Formula	Method	Areal energy density of the interface [J/m^2]
ScRh3 on Ge(001)	ML-DFT-r2SCAN	-0.32
Er₃Si₅ deposited on ZnO(10-10)	ML-DFT-r2SCAN	-3.59
MoNi₄ deposited on 3C-SiC(110)	ML-DFT-r2SCAN	1.65
VSi₂ deposited on ZnTe(001)	ML-DFT-r2SCAN	1.74